Read every value below as a machine-learned estimate of what the stated method would give, not as a calculation or measurement. Some random noise has been added.

With ML-HSE06, the neutral-pair binding energy for a single Be atom replacing C with interstitial Cr as its nearest neighbour in C (Fd-3m) is 7.3 eV.
For the pair dissociation energy (energy needed to split the neutral pair into isolated neutral defects) for a defect pair in zinc-blende AlAs with one Bi atom in place of a host Al atom next to the V_Al defect, the ML-HSE06 value is 2.97 eV.
The segregation energy (dopant energy at the best interface site minus that inside the semiconductor) obtained with ML-r2SCAN for the TiCu/Si(001) interface with an interstitial Zr atom (remark: an idealized interface) is -3.02 eV.
When an interstitial Pt atom added to a dopant-vacancy complex of composition Se3V in Si (Fd-3m) is treated with ML-HSE06, the capture energy (drop in energy on adding one neutral interstitial to the neutral cluster) is about 1.6 eV.
This section concerns interstitial Na held at the SV cluster in Si (Fd-3m), whose attachment energy (one extra neutral interstitial joining a neutral cluster, positive if bound) in ML-HSE06 is about 2.2 eV.
With the ML-HSE06 functional, the binding energy for Ag at a site normally held by Zn directly beside the Ge_Zn substitutional defect in zinc-blende ZnSe (remark: all defects neutral) works out to 2.80 eV.
Evaluating the separation energy per unit area (after relaxation, impurity kept on the side that minimizes the energy) for Mo(110) deposited over 4.5e14 atoms/cm² of B on Sr-ended SrHfO3(101) (orthorhombic perovskite structure) (remark: this method failed a lab check: a work of adhesion's change between two substrates) with ML-r2SCAN+rVV10 gives 2.0 J/m2.
For the relaxed film-substrate work of separation of an overlayer of Ir(001) on Li2CO3(001) (zabuyelite structure) with 6.8e14 Si atoms per square centimetre at the buried interface (remark: not checked against measurements), ML-r2SCAN yields about 0.2 J/m2.
For an interstitial W atom sitting between the TiOs film and the Si(111) surface (remark: an idealized interface), we find the ML-r2SCAN best-site segregation energy to be -2.9 eV.
The predicted segregation energy (negative when the best interface site is more stable than a site inside the semiconductor) for interstitial Nb at the interface between VGe2 and Si(110) (remark: an idealized interface), using ML-r2SCAN, is about -2.45 eV.
The ML-r2SCAN value of the segregation energy per dopant atom for an interface between LaGa2 and Si(110) containing substitutional Se on the Si site (remark: an idealized interface) is about -2.19 eV.
The ML-HSE06 result for the pair binding strength (energy by which the neutral pair lies below its separate neutral constituents) of the nearest-neighbour configuration of a single Li interstitial and vanadium substituting for Si in Si is 0.8 eV.
ML-r2SCAN segregation energy (best interface site versus semiconductor bulk, negative values favour pile-up) for an extra Zn atom between lattice sites sitting between the Ni2Si film and the SiGe(110) surface (remark: an idealized interface): about -2.1 eV.
What does ML-HSE06 give for the binding energy (neutral pair relative to its separate neutral parts, positive if bound) of Zr at a site normally held by Ge with a single Ni interstitial as its nearest neighbour in Ge (Fd-3m)? 2.36 eV.
